Surrogate-model predictions

| Formula | Method | Remark | Work of separation [J/m²] |
|---|---|---|---|
| C2/m Al2O3(100) on Pmc21 InGaN2(100) [wurtzite (11-20)] | surrogate r²SCAN+rVV10 | - | 0.76 |
| Pnma ThS2(001) on Pm-3m Na3OCl(100) | surrogate r²SCAN+rVV10 | - | 1.53 |
| MoB(001)/HfSi$_2$(010) | surrogate r²SCAN+rVV10 | - | 3.98 |
| ThO$_2$(110)/Cu$_3$TaSe$_4$(110) | surrogate r²SCAN+rVV10 | - | 0.89 |
| Na(100)/La$_2$O$_2$Te(103) | surrogate r²SCAN+rVV10 | this method failed a lab check: work of separation | 0.47 |
| YB$_2$(11$\bar{2}$0)/MgV$_2$O$_6$(001) | surrogate r²SCAN+rVV10 | this method failed a lab check: work of separation | 2.26 |
| ZrW$_2$(100)/Ag$_2$O$_3$(010) | surrogate r²SCAN+rVV10 | this method failed a lab check: work of separation | 9.95 |
| Ge(100)/NaInSe$_2$(10$\bar{1}$4) | surrogate r²SCAN+rVV10 | - | 0.75 |
| Co$_2$FeAl(110)/Mo$_5$Si$_3$(110) | surrogate r²SCAN+rVV10 | - | 4.14 |
| P-62m CaP(10-10) on Cmc21 HfGeTe4(010) | surrogate r²SCAN+rVV10 | - | 0.83 |
| Hf(0001)/hexagonal CdSe(10$\bar{1}$0) | surrogate r²SCAN+rVV10 | this method failed a lab check: work of separation | 2.01 |
| LiBr(100)/Cu$_3$TaSe$_4$(100) | surrogate r²SCAN+rVV10 | - | 0.58 |
| Pa-3 SrN2O6(110) on Pnma CaSnO3(100) | surrogate r²SCAN+rVV10 | - | 0.87 |
| Nb(100)/V$_2$B$_3$(010) | surrogate r²SCAN+rVV10 | - | 4.91 |
| YIr$_2$(110)/PrMg$_2$(111) | surrogate r²SCAN+rVV10 | - | 3.5 |
| I41/amd YVO4(110) on R-3c Ga2O3(10-11) | surrogate r²SCAN+rVV10 | - | 1.17 |
| Ta$_5$B$_6$(010)/NaF(100) | surrogate r²SCAN+rVV10 | this method failed a lab check: work of separation | 0.82 |
| Sn(100)/Li$_2$O(111) | surrogate r²SCAN+rVV10 | this method failed a lab check: work of separation | 0.42 |
| Cu(111)/NiAl(111) | surrogate r²SCAN+rVV10 | - | 3.35 |
| YPt$_2$(111)/RuO$_2$(101) | surrogate r²SCAN+rVV10 | - | 3.92 |
| CaMg$_2$Sb$_2$(0001)/LaLuO$_3$(001) | surrogate r²SCAN+rVV10 | - | 1.17 |
| TiB$_2$(10$\bar{1}$1)/Zr(10$\bar{1}$0) | surrogate r²SCAN+rVV10 | - | 4.26 |
| Fm-3m RbF(100) on P-4m2 Si3Ge(210) [diamond structure (310)] | surrogate r²SCAN+rVV10 | - | 0.6 |
| Zn(0001)/ZrB$_2$(0001) | surrogate r²SCAN+rVV10 | - | 3.19 |
| cubic ZnS(111)A/Cs$_2$SnCl$_6$(111) | surrogate r²SCAN+rVV10 | - | 0.38 |
| LaRh$_2$(110)/WS$_2$(0001) | surrogate r²SCAN+rVV10 | this method failed a lab check: work of separation | 1.28 |
| RhTe(10$\bar{1}$0)/Bi$_2$MgO$_6$(110) | surrogate r²SCAN+rVV10 | this method failed a lab check: work of separation | 1.35 |
| Pbcn W2C(101) on Immm Rb2PtS2(001) | surrogate r²SCAN+rVV10 | this method failed a lab check: work of separation | 1.44 |
| YPt$_3$(100)/Sc$_5$Si$_3$(0001) | surrogate r²SCAN+rVV10 | - | 4.7 |
| Ta$_2$B(001)/NbP(101) | surrogate r²SCAN+rVV10 | - | 4.36 |
| P-3m1 Ac2O3(0001) on Pnma BaH2(001) | surrogate r²SCAN+rVV10 | - | 0.84 |
| Cmcm Hf3AlN(001) on P-62m Pd2Si(0001) | surrogate r²SCAN+rVV10 | - | 3.68 |